{"formula": "Ca2ZnAl", "sg": "Fm-3m", "xc": "ML-DFT-r2SCAN", "position of the reflectivity dip [nm]": 681}
{"formula": "Sn2HfTe4", "sg": "#65", "xc": "ML-DFT-r2SCAN", "position of the reflectivity dip [nm]": 477}
{"formula": "Ti2Pt8Si", "sg": "#71", "xc": "ML-DFT-r2SCAN", "position of the reflectivity dip [nm]": 591}
{"formula": "Ti3O4F", "sg": "#71", "xc": "ML-DFT-r2SCAN", "position of the reflectivity dip [nm]": 414}
{"formula": "Y2Sn7Ir7Pt7Rh15", "sg": "#160", "xc": "ML-DFT-r2SCAN", "position of the reflectivity dip [nm]": 536}
{"formula": "SrO2N3", "sg": "Immm", "xc": "ML-DFT-r2SCAN", "position of the reflectivity dip [nm]": 487}
{"formula": "Na3Mn4Te6", "sg": "#12", "xc": "ML-r²SCAN+rVV10", "position of the reflectivity dip [nm]": 646}
{"formula": "LaY2Pd2Pt4Pb6", "sg": "P4/nmm", "xc": "ML-DFT-r2SCAN", "position of the reflectivity dip [nm]": 464}
{"formula": "As4Te5Po", "sg": "#12", "xc": "ML-r²SCAN+rVV10", "position of the reflectivity dip [nm]": 586}
{"formula": "HoTaCAs", "sg": "#186", "xc": "ML-DFT-r2SCAN", "position of the reflectivity dip [nm]": 472}
{"formula": "SrCa3Rh", "sg": "#221", "xc": "ML-DFT-r2SCAN", "position of the reflectivity dip [nm]": 503}
{"formula": "Ho3Rh3Ga8", "sg": "#71", "xc": "ML-DFT-r2SCAN", "position of the reflectivity dip [nm]": 520}
{"formula": "NiScSn", "sg": "#216", "xc": "ML-DFT-r2SCAN", "position of the reflectivity dip [nm]": 549}
{"formula": "Ba3IrGa3Sn2", "sg": "#189", "xc": "ML-DFT-r2SCAN", "position of the reflectivity dip [nm]": 465}
{"formula": "Mg4Ru3Sn", "sg": "#123", "xc": "ML-DFT-r2SCAN", "position of the reflectivity dip [nm]": 430}
{"formula": "Au6ZnAl", "sg": "#187", "xc": "ML-DFT-r2SCAN", "position of the reflectivity dip [nm]": 452}
{"formula": "Mn3Cu", "sg": "#63", "xc": "ML-r²SCAN+rVV10", "position of the reflectivity dip [nm]": 540}
{"formula": "GaCoAg4", "sg": "#189", "xc": "ML-DFT-r2SCAN", "position of the reflectivity dip [nm]": 511}
{"formula": "Ca2La4Zn8Cu4Ru3", "sg": "#123", "xc": "ML-DFT-r2SCAN", "position of the reflectivity dip [nm]": 502}
{"formula": "ZrCr2Si", "sg": "#123", "xc": "ML-DFT-r2SCAN", "position of the reflectivity dip [nm]": 543}
{"formula": "HfCoPtAs", "sg": "#164", "xc": "ML-DFT-r2SCAN", "position of the reflectivity dip [nm]": 536}
{"formula": "Sr4Pt3Au", "sg": "#25", "xc": "ML-DFT-r2SCAN", "position of the reflectivity dip [nm]": 503}
{"formula": "ScPdAu4Ga2", "sg": "R-3m", "xc": "ML-DFT-r2SCAN", "position of the reflectivity dip [nm]": 452}
{"formula": "Ti6WRh5", "sg": "#65", "xc": "ML-DFT-r2SCAN", "position of the reflectivity dip [nm]": 434}